Surrogate-model predictions

| Formula | Method | Remark | Work of separation W_sep [J m-2] |
|---|---|---|---|
| Fm-3m ScB12(100) on I4/mmm NbGa3(001) | surrogate r2SCAN+rVV10 | - | 3.5 |
| FePd(001)/FeRh(100) | surrogate r2SCAN+rVV10 | - | 5.1 |
| Pd5B2(100)/LaZn(110) | surrogate r2SCAN+rVV10 | - | 3.1 |
| Ca2AsI(10-14)/BaS(100) | surrogate r2SCAN+rVV10 | - | 0.9 |
| NbB2(10-11)/IrO2(100) | surrogate r2SCAN+rVV10 | - | 3.9 |
| NbSb2(10-1)/MgWO4(110) | surrogate r2SCAN+rVV10 | this method failed a lab check: work of separation | 0.6 |
| TlInS2(0001)/CuGaSe2(101) | surrogate r2SCAN+rVV10 | - | 0.3 |
| SrNbO3(010)/Pb2ZrTiO6(100) [perovskite (110)] | surrogate r2SCAN+rVV10 | this method failed a lab check: work of separation | 1.9 |
| P63mc CdSe(11-20) on Fm-3m KBr(100) | surrogate r2SCAN+rVV10 | - | 0.2 |
| SrAg5(10-10)/Cu3Sn(100) | surrogate r2SCAN+rVV10 | - | 1.9 |
| P63/mmc ScTe(10-10) on R-3m Ba2NF(01-12) | surrogate r2SCAN+rVV10 | this method failed a lab check: work of separation | 0.4 |
| LiO(0001)/4H SiC(0001)A | surrogate r2SCAN+rVV10 | - | 4.6 |
| CoAl(110)/CsCuO(100) | surrogate r2SCAN+rVV10 | this method failed a lab check: work of separation | 0.9 |
| Pb(001) deposited on rock salt-structured NbN(110) | surrogate r2SCAN+rVV10 | this method has passed no lab check, and failed one on pairs that react | 1.6 |
| PdAs2(110)/Cr2AlC(10-10) | surrogate r2SCAN+rVV10 | - | 1.7 |
| Rh(111) deposited on anti-CdI2-structured Ta2C(01−11) | surrogate r2SCAN+rVV10 | this method has passed no lab check, and failed one on pairs that react | 5 |